Estimated by a model fitted to DFT

h-boron nitride (P6<sub>3</sub>/mmc), Li–N defect pair (Li<sub>i</sub>–N<sub>i</sub>)
functional: surrogate HSE06
binding energy (positive if they attract) (Li_i(+1) + N_i(0) → Li_i–N_i(+1)): 0.91 eV

β-silicon nitride, interstitial Nb diffusion, charge state 0
functional: ML-predicted HSE06
migration barrier: 0.91 eV